Estimates, from a fitted model

Columns: ML-estimated work function [electron volts]; ML-estimated average atomic volume [Å³]; ML-estimated temperature of fusion [K]
Lu0.96Tm0.04, 3.29, 30, 1834
K2Mn3S4, 3.53, 24, 1379
Mg0.94Sc0.06, 3.60, 23, 866
Zn2Fe, 4.34, 13.6, 1098
Ba1 Co1, 2.25, 34, 903
P4/nmm SrGeAl1.67Pd1.33, 3.63, 19.9, 1418
Rh2Se9, 5.02, 22, 910
Sr2 W1, 2.71, 39, 1255
Al1 Ge2 (P6/mmm), 4.57, 18.7, 768
PS4Ti, 5.33, 23, 939
O9 V3 Yb1, 5.49, 13.9, 1506
ScB6, 5.21, 9.2, 2430
chromium disulfide (CrS2), 5.07, 16.6, 1357
Sb1 Sc4 Te3, 3.54, 25, 2052
BaSe3Zr, 4.33, 28, 1707
Bi2 S4 Sn1, 5.31, 25, 1018
Cr6 Li2 O15, 5.89, 12.0, 1088
Sr0.9Te0.1B6, 3.18, 10.6, 2720
Sc0.47Ba0.53CuO3, 5.28, 12.4, 1557
Al6 Ca1, 3.85, 19.8, 1061
Rb3ErBr6, 4.01, 39, 1030
CoGa2, 4.46, 14.3, 1082
Nb2 Ni4 Si1, 4.64, 12.8, 1791
Mg1.4Sn0.6N2, 4.46, 12.2, 1798